## Rb16PbTi15O40 (Cm)
ML-HSE06 results
electronic permittivity: 3.33

## monoclinic La4CuBi (#12)
ML-r²SCAN results
plasma frequency: 2.49 eV